Estimates, from a fitted model

Columns: ML-estimated bulk modulus [GPa]; ML-estimated melting point [K]; ML-estimated volume per atom [Å³]
Ti0.15Si0.85F4: 13.3, 398, 13.9
CdN (Cmcm, orthorhombic): 97, 1003, 14.4
AlPd2W3: 250, 2006, 15.1
Zn0.69Be0.31Te: 55, 1392, 26
AlLaPb: 65, 1538, 27
Im-3 Ba0.92Ni4Sb3.8Sn8.2: 82, 1037, 23
Zn0.67Fe0.33Se: 56, 1391, 22
K3Cs2ZnH7: 13.3, 670, 22